Task: estimate the ML-HSE06 + SOC result for Zn0.0625Cd0.4375Mg0.5Se/In0.125Al0.125Ga0.75Sb on CdSe0.25Te0.75(001).
Answer: predicted second layer's gap 0.366 eV

Q: What does ML-r²SCAN+rVV10 give for Eu1 Mg2 P1 Sb1 (space group #146) (at 300 K)?
A: The median lifetime (heat carriers) is 19.3 ps.

Q: What does ML-DFT (r2SCAN) give for B3 Cr1 Hf1 (space group #63)?
A: The universal anisotropy index is 0.109.

Q: What does ML-DFT (r2SCAN) give for the (2-1-11) facet of F3 Ge3 O1 (space group #162)?
A: The tensile surface stress averaged over directions is -0.03 N/m.